Crystal & Space group & System & Method & Remark & Result \\
\hline
a-Se$_{77}$Sb$_{16}$Si$_7$ & - & - & ML-r2SCAN+D3 & a learned potential made the glass & predicted gap without tail states 1.30 eV \\
TlCdB$_5$O$_{10}$ & Cm & - & ML-r2SCANh & - & static dielectric constant 9.2 \\
CdHg$_2$Se$_3$ (cadmium mercury selenide) & Imm2 & (010) surface & an ML model of the study of adsorption in HSE06 (starting from r2SCAN+rVV10's structures) & - & adsorption energy of O by HSE06 2.82 eV \\
LiCuCO$_3$ & P2$_1$/c & nitrogen at the oxygen position (NO), at the chemical potential limit most favorable to the defect & ML-r2SCAN with HSE06 band edges & further charges may be stable & formation energy with Fermi level in mid gap 1.72 eV \\
TeSe$_5$ & C2 & chlorine at the selenium position (ClSe), at the chemical potential limit most favorable to the defect & ML-r2SCAN+rVV10 with HSE06 band edges & further charges may be stable & formation energy with Fermi level in mid gap 1.32 eV \\
CaCN$_2$(01$\bar{1}$2) deposited on YSb(100) & - & - & ML-r2SCAN+rVV10 & this method failed a lab check & work of separation 0.59 J/m² \\
Pb$_3$Al on an amorphous Al$_2$O$_3$ substrate, with 7 O/nm² at the interface & - & - & ML-r²SCAN & a learned potential made the glass; this method failed a lab check & effective work function 4.79 eV \\
CaZr$_{12}$Sc$_3$C$_{13}$ (calcium zirconium scandium carbide) & P4$_2$/ncm & - & ML-GGA-PBEsol & - & bulk modulus 168 GPa \\